A fitted model's guesses for possibly hypothetical materials

We ran an ML model of the study of a defect (r2SCAN+rVV10, against HSE06's band edges, with one trapped carrier's self-interaction removed) on the point defect Te_{Mg} in cubic MgSe in F-43m (remark: further charges may be stable) and found that its defect's formation energy in mid-gap, under the growth that favours it is 1.9 eV.
When the point defect V_{Se} in monoclinic LiAg2SbSeS3 in P21/c (in the growth that favours it most) is calculated with ML-r2SCAN+rVV10 with HSE06 band edges (remark: further charges may be stable), the formation energy with Fermi level in mid gap is 0.9 eV.
When Se on Sn's site in Sn4Se3S in P-1 (in the growth that favours it most) is calculated with ML-r2SCAN+rVV10 with HSE06 band edges (remark: further charges may be stable), the formation energy with Fermi level in mid gap is 1.8 eV.
We ran ML-r2SCAN with HSE06 band edges on Ca vacancy in CaSi2O2N2 in Pbcn (in the growth that favours it most) (remark: further charges may be stable) and found that its formation energy with Fermi level in mid gap is 2.0 eV.